According to ML-r²SCAN, orthorhombic Sr$_{2}$MnO$_{3}$ (Pmn2$_{1}$) has an electronic permittivity by r2SCAN of 4.0.